ML estimates for materials that may not exist:

crystal  symmetry  case  theory  remark  result
ScAl3N4  Cm  H_i  an ML model of the study of a defect (r2SCAN, against HSE06's band edges)  further charges may be stable  defect formation energy E_f (E_F at midgap, most favorable chemical potentials) 1.40 eV
BaLaMgNbO6  Pc  Na_La, in the growth that favours it most  ML-r2SCAN with HSE06 band edges  further charges may be stable  energy of defect formation with the Fermi level at the gap centre -0.02 eV
Hf2(TiN2)N2  P-3m1  Nb_Hf  an ML model of the study of a defect (r2SCAN, against HSE06's band edges)  further charges may be stable  defect formation energy E_f (E_F at midgap, most favorable chemical potentials) 0.27 eV
ScPO4  I41/amd  Dy on Sc's site, in the growth that favours it most  ML-r2SCAN with HSE06 band edges  further charges may be stable  energy of defect formation with the Fermi level at the gap centre 0.27 eV
Mg2SnGeP4  I-4  vanadium incorporated on the Ge sublattice  an ML model of the study of a defect (r2SCAN, against HSE06's band edges)  further charges may be stable  defect formation energy E_f (E_F at midgap, most favorable chemical potentials) 1.63 eV
Ta3Nb2Bi5O20  R-3  Mg_i  an ML model of the study of a defect (r2SCAN, against HSE06's band edges, with one trapped carrier's self-interaction removed)  further charges may be stable  defect formation energy E_f (E_F at midgap, most favorable chemical potentials) 0.71 eV
Sr3ZrSe5  C2/m  As_Se  an ML model of the study of a defect (r2SCAN, against HSE06's band edges)  further charges may be stable  defect formation energy E_f (E_F at midgap, most favorable chemical potentials) 1.08 eV
Zn3Ga2Se6  R3  Ga_i, in the growth that favours it most  ML-r2SCAN+rVV10 with HSE06 band edges  further charges may be stable  energy of defect formation with the Fermi level at the gap centre 1.82 eV
Li3Zn2SbO6  C2/m  Tb_Li, in the growth that favours it most  ML-r2SCAN with HSE06 band edges  further charges may be stable  energy of defect formation with the Fermi level at the gap centre 0.68 eV
CaZnTeSe  R3m  V_Te, in the growth that favours it most  ML-r2SCAN+rVV10 with HSE06 band edges  further charges may be stable  energy of defect formation with the Fermi level at the gap centre 2.34 eV
BiS2 (bismuth disulfide)  C2/m  As_S, in the growth that favours it most  ML-r2SCAN+rVV10 with HSE06 band edges  further charges may be stable  energy of defect formation with the Fermi level at the gap centre 1.29 eV
luzonite-type InGa3As4  -  Mg_Ga, in the growth that favours it most  ML-r2SCAN+rVV10 with HSE06 band edges  further charges may be stable  energy of defect formation with the Fermi level at the gap centre 0.34 eV
TeSe2  Pnma  V_Se, in the growth that favours it most  ML-r2SCAN with HSE06 band edges  further charges may be stable  energy of defect formation with the Fermi level at the gap centre 0.60 eV
ZnWO4  P2/c  interstitial H, in the growth that favours it most  ML-r2SCAN with HSE06 band edges  further charges may be stable  energy of defect formation with the Fermi level at the gap centre -0.22 eV
Ta2Ni3Se8  Pbam  interstitial Ta, in the growth that favours it most  ML-r2SCAN with HSE06 band edges  further charges may be stable  energy of defect formation with the Fermi level at the gap centre 2.30 eV
P (phosphorus)  Cmce  O_i, in the growth that favours it most  ML-r2SCAN+rVV10 with HSE06 band edges  further charges may be stable  energy of defect formation with the Fermi level at the gap centre 1.42 eV
In2SnSe  I-42d  Sn_In, in the growth that favours it most  ML-r2SCAN+rVV10 with HSE06 band edges  further charges may be stable  energy of defect formation with the Fermi level at the gap centre 0.19 eV
HgCd3Te4  I-42m  O_Te, in the growth that favours it most  ML-r2SCAN+rVV10 with HSE06 band edges  further charges may be stable  energy of defect formation with the Fermi level at the gap centre 1.49 eV
AlSiO3  P-31m  N_O, in the growth that favours it most  ML-r2SCAN with HSE06 band edges  further charges may be stable  energy of defect formation with the Fermi level at the gap centre 1.60 eV
Ba5Se4S  Immm  C_Se, in the growth that favours it most  ML-r2SCAN+rVV10 with HSE06 band edges  further charges may be stable  energy of defect formation with the Fermi level at the gap centre 2.91 eV
KBaVS4  P2_1/m  P_S, in the growth that favours it most  ML-r2SCAN+rVV10 with HSE06 band edges  further charges may be stable  energy of defect formation with the Fermi level at the gap centre 2.08 eV
AlGa3O6  I4/mmm  Al_Ga  an ML model of the study of a defect (r2SCAN, against HSE06's band edges, with one trapped carrier's self-interaction removed)  further charges may be stable  defect formation energy E_f (E_F at midgap, most favorable chemical potentials) -0.08 eV
SrGaAlS4  P4/nbm  Na on Ga's site, in the growth that favours it most  ML-r2SCAN with HSE06 band edges  further charges may be stable  energy of defect formation with the Fermi level at the gap centre 1.76 eV
CaSi4P4  P1  V on P's site, in the growth that favours it most  ML-r2SCAN with HSE06 band edges  further charges may be stable  energy of defect formation with the Fermi level at the gap centre 2.75 eV